# Output of a DFT surrogate for known or invented materials (not calculations)

compound; method; remark; Young's modulus (Y) [GPa]
Fe₀.₇₃Co₀.₁₄B₀.₁₃ glass; ML-r2SCAN; "a learned potential made the glass; the modulus is about 15% above a fully relaxed glass's"; 162
W₀.₅₂B₀.₃₆Nb₀.₁₂ glass; ML-r2SCAN; "a learned potential made the glass; the modulus is about 15% above a fully relaxed glass's"; 289
zirconium aluminum oxynitride glass (Zr₀.₈₁Al₀.₁₉O₁.₄₀₉N₀.₃₃₁); ML-r2SCAN+rVV10; a learned potential made the glass; 147
S₀.₆₃Ge₀.₃₂Sb₀.₀₅ glass; ML-r2SCAN+rVV10; a learned potential made the glass; 19.5
Ti₀.₇₅Ge₀.₁₄La₀.₁₁Ox glass; ML-r2SCAN+rVV10; a learned potential made the glass; 108
Hf₀.₄₄Ta₀.₃₂Pb₀.₂₄Ox glass; ML-r2SCAN+rVV10; a learned potential made the glass; 86
Ga₀.₄₃S₀.₃₅Sb₀.₂₂ glass; ML-r2SCAN+rVV10; a learned potential made the glass; 54
amorphous In32Ti24Sn23Ga21 oxide; ML-r2SCAN+rVV10; a learned potential made the glass; 117
GaAlOx glass (Ga:Al = 57:43); ML-r2SCAN+rVV10; a learned potential made the glass; 133
zirconium aluminum strontium oxynitride glass (Zr₀.₇Al₀.₂₄Sr₀.₀₆O₀.₈₃₅N₀.₆₅₆); ML-r2SCAN+rVV10; a learned potential made the glass; 140
Al₀.₇₁Hf₀.₂₄La₀.₀₅Ox glass; ML-r2SCAN+rVV10; a learned potential made the glass; 147
hafnium tantalum lanthanum oxynitride glass (Hf₀.₅₁Ta₀.₄₂La₀.₀₇O₁.₄₇₆N₀.₄₆₆); ML-r2SCAN+rVV10; a learned potential made the glass; 138
amorphous Al38La36Nb26 oxide; ML-r2SCAN+rVV10; a learned potential made the glass; 93
amorphous Hf78B18Ge4 oxide; ML-r2SCAN+rVV10; a learned potential made the glass; 133
silicon-nitrogen glass (41 at.% Si and 59 at.% N, 2.738 g/cc); ML-r2SCAN+rVV10; a learned potential made the glass; 224
Se₀.₆Sb₀.₃₂As₀.₀₈ glass; ML-r2SCAN+rVV10; a learned potential made the glass; 18.5